Note that the room-temperature ML-estimated bulk modulus of LaCd₀.₀₁Mn₀.₉₉O₃.₁₅ (R3̄c) is 120 gigapascals. Note that the room-temperature ML-estimated volume per atom of Ga₆LiH₁₂Se₂ is 14.4 Å³ per atom. Note that the room-temperature ML-estimated bulk modulus of Li₀.₉₄Ag₀.₀₆Cl is 26 gigapascals. Note that the room-temperature ML-estimated band gap of SnGaKS₄ is 3.14 electronvolts. Note that the room-temperature ML-estimated formation enthalpy of MoNa₃N₃ is -0.48 eV/at.. Note that the room-temperature ML-estimated maximum zone-centre phonon frequency of As₄Sr₈I₆O₁₁ is 588 cm^-1. Note that the room-temperature ML-estimated band gap of CrMnNaO₃ is 2.90 electronvolts. Note that the room-temperature ML-estimated bulk modulus of Y4Ti3O12 is 160 gigapascals. Note that the room-temperature ML-estimated volume per atom of Mo₄SnCa₂O₁₅ is 14.8 Å³ per atom. Note that the room-temperature ML-estimated band gap of SnCaAs₂ is 0.36 electronvolts. Note that the room-temperature ML-estimated band gap of ZnTaLiSe₄ is 1.41 electronvolts. Note that the room-temperature ML-estimated formation enthalpy of NiCl₂O₈ is -0.32 eV/at..